Surrogate-model predictions

At the ML-r²SCAN+rVV10 level, Fm-3m LaBi(100) on P-62m TaN(11-20) shows a work per unit area to separate the interface into two free surfaces of 1.41 J/m2.
According to ML-r²SCAN+rVV10, P21/m ZrTe3(001) on Pca21 HfO2(110) (remark: this method failed a lab check: work of separation) has a work per unit area to separate the interface into two free surfaces of 0.62 J/m2.
According to ML-r²SCAN+rVV10, P4/mmm Sr2Nb5O9(001) on Cmcm CaAg(001) has a work per unit area to separate the interface into two free surfaces of 1.57 J/m2.
At the ML-r²SCAN+rVV10 level, P42/mnm MoO2(101) on P63/mmc Ru(10-11) shows a work per unit area to separate the interface into two free surfaces of 3.11 J/m2.
At the ML-r²SCAN+rVV10 level, Fd-3m LaRh2(100) on Fd-3m Si(100) (remark: this method failed a lab check: work of separation) shows a work per unit area to separate the interface into two free surfaces of 3.91 J/m2.
At the ML-r²SCAN+rVV10 level, I4/mmm VNi3(001) on Cmcm NiB(111) shows a work per unit area to separate the interface into two free surfaces of 4.81 J/m2.
At the ML-r²SCAN+rVV10 level, P-43m Cu3VSe4(110) on P-6m2 GaSe(0001) shows a work per unit area to separate the interface into two free surfaces of 0.35 J/m2.
According to ML-r²SCAN+rVV10, R-3m Ba3Nb2O8(01-12) on P-3m1 SrZn2As2(10-11) has a work per unit area to separate the interface into two free surfaces of 0.78 J/m2.
According to ML-r²SCAN+rVV10, C2/m SrBi2O4(100) on R-3m B6As(10-11) has a work per unit area to separate the interface into two free surfaces of 0.39 J/m2.
According to ML-r²SCAN+rVV10, P3121 IrGe4(0001) on R-3m PdCoO2(0001) has a work per unit area to separate the interface into two free surfaces of 4.11 J/m2.
At the ML-r²SCAN+rVV10 level, I4/mcm Ni2B(211) on Fm-3m YSe(100) shows a work per unit area to separate the interface into two free surfaces of 2.26 J/m2.
At the ML-r²SCAN+rVV10 level, P-421m BaS3(101) on R-3m CdCN2(01-12) shows a work per unit area to separate the interface into two free surfaces of 0.45 J/m2.
According to ML-r²SCAN+rVV10, I4/mmm TiH2(101) on Pnma SnS(100) (remark: this method failed a lab check: work of separation) has a work per unit area to separate the interface into two free surfaces of 0.54 J/m2.
According to ML-r²SCAN+rVV10, Pbcn W2C(010) on I4/m Ti5Se4(110) has a work per unit area to separate the interface into two free surfaces of 2.7 J/m2.
According to ML-r²SCAN+rVV10, Pmmn Cu3Sn(100) on C2/m CoGe(100) has a work per unit area to separate the interface into two free surfaces of 2.49 J/m2.
At the ML-r²SCAN+rVV10 level, P63/mmc V2AlC(0001) on I4/mmm Mn3Ga(001) shows a work per unit area to separate the interface into two free surfaces of 4.38 J/m2.